Crystal & Space group & System & Method & Heat-capacity-weighted relative anharmonic linewidth (% of phonon frequency) \\
\hline
trigonal La$_3$PuGa$_5$O$_{14}$ (lanthanum plutonium gallium oxide) & P321, no. 150 & T = 300 K & ML-r²SCAN & 4.7 \\
rhombohedral As1 Bi1 S1 Se2 & R3m, no. 160 & T = 300 K & ML-r2SCAN+rVV10 & 6.4 \\
HfSn15S32 & R-3m & at 300 K & ML-r²SCAN & 1.9 \\
triclinic Cs$_6$Cd$_4$HgS$_8$ (cesium cadmium mercury sulfide) & P$\bar{1}$, no. 2 & T = 300 K & ML-r²SCAN & 6.3 \\
double perovskite NaGdMgWO$_6$ & - & T = 300 K & ML-r²SCAN & 2.4 \\
cubic Au$_3$Al$_5$O$_{12}$ (gold aluminum oxide) & Ia$\bar{3}$d, no. 230 & T = 300 K & ML-r²SCAN & 1.4 \\
pseudo-hollandite TlCr$_5$S$_8$ & - & T = 300 K & ML-r²SCAN & 2.0 \\
tetragonal LiMg$_2$AuO$_4$ (lithium magnesium gold oxide) & I$\bar{4}$2m, no. 121 & T = 300 K & ML-r2SCAN+rVV10 & 1.6 \\